Estimated by a model fitted to DFT

With surrogate r2SCAN+rVV10, we obtain for tetragonal SrCu2O2(100)/palmierite-type Sr3V2O8(0001) a work per unit area to separate the interface into two free surfaces of 1.1 J/m2.
Calculations on B2 ErMg(100)/tetragonal Hf2Si(211) with surrogate r2SCAN+rVV10 yield a work per unit area to separate the interface into two free surfaces of 2.7 J/m2.